Learned estimates of DFT results for known or invented materials.

At the ML-r2SCAN+rVV10 on a learned potential's paths level, v_O migration in cubic potassium metaantimonate (path: the easiest) shows a barrier height for migration of 0.87 eV.
According to ML-r2SCAN+U on a learned potential's paths, v_Sr migration in orthorhombic strontium zinc oxide (Cmcm, orthorhombic) (ion charge: 2, path: the easiest) has a barrier height for migration of 1.61 eV.
At the ML-HSE06 on a learned potential's paths level, diffusion of interstitial Ba in trigonal BaMgMn2O6 (P-31m, trigonal) (ion charge: 2, path: the easiest) shows a barrier height for migration of 1.13 eV.
At the ML-r2SCAN on a learned potential's paths level, v_Ba migration in rhombohedral barium bismuthate (R-3, rhombohedral) (ion charge: 2, path: the easiest) shows a barrier height for migration of 2.12 eV.